Values estimated by a neural network for possibly hypothetical materials

CaCr2P2 (I4/mmm) by ML-r²SCAN → bulk modulus B 66 GPa
Ca3Ti2SnN6 (C2/m) by ML-r²SCAN → bulk modulus B 177 GPa
Au2Ba6Al5 (Pm-3) by ML-r²SCAN → bulk modulus B 30 GPa
SeNb2B6 (R-3m) by ML-r²SCAN → bulk modulus B 103 GPa
disilicon dinitride oxide (Si2ON2) (P-62m) by ML-r²SCAN → bulk modulus B 166 GPa
ZrRhSc (Pnma) by ML-r²SCAN → bulk modulus B 116 GPa
ScRuN (P3) by ML-r²SCAN → bulk modulus B 214 GPa
Mg6NiW2O13Cl5 (P-1) by ML-r2SCAN+rVV10 → bulk modulus B 64 GPa
Hf2GePSeBr (P-4m2) by ML-DFT-LDA → bulk modulus B 69 GPa
Li3NbO4 (Pmn21) by ML-r²SCAN → bulk modulus B 63 GPa
La3MnSe6 (Pbcm) by ML-r2SCAN+rVV10 → bulk modulus B 65 GPa
Pd15Cu4In (P4/mmm) by ML-r²SCAN → bulk modulus B 177 GPa